Machine-learning estimates, not calculations

With estimated r2SCAN+rVV10, we obtain for Cmcm V2B3(010) on I4/mcm Hf2Si(001) a work of separation of 5.2 J/m².